These calculated values have been blurred a little, so none is exact

Task: estimate the approximate HSE06 result for the La_Hf-Li_i complex in m-HfO2 (remark: some electrons of La_Hf–Li_i(-1) may be the host's own; some electrons of La_Hf–Li_i(-2) may be the host's own).
Answer: -1/-2 level, VBM-referenced 5.47 eV

Q: What does approximate HSE06 give for Cl on C's site next to interstitial F in 4H-SiC (P63mc)?
A: The +1/0 charge-state transition energy above the VBM is 2.24 eV.

Task: estimate the approximate HSE06 result for S on the O sublattice paired with a single Zr atom replacing Ga at nearest-neighbour distance in β-Ga2O3 (C2/m).
Answer: position of the +3/+1 level above the VBM 0.83 eV

Task: estimate the approximate r2SCAN result for mobile interstitial Fe carrying total charge +1 in Al2O3 (C2/m) (θ-phase, unpaired electrons: 3).
Answer: kinetic barrier to long-range diffusion (along [0 1 0]) 0.53 eV

Q: What does approximate HSE06 give for the C_O-Ta_Hf complex in HfZrO4 (Pc) (an ordered alloy) (remark: some electrons of C_O–Ta_Hf(-5) may be the host's own)?
A: The ε(-3/-5) referenced to the valence band edge is 5.75 eV.

Q: What does approximate HSE06 give for the +2 state of the interstitial Hf atom in GaN (wurtzite) (remark: In r2SCAN a form with the displaced host atom further from the guest, or the host further rearranged, lies up to 0.1 eV below the lowest compact form)?
A: The diffusion barrier (within the (0 0 1) plane) is 2.06 eV.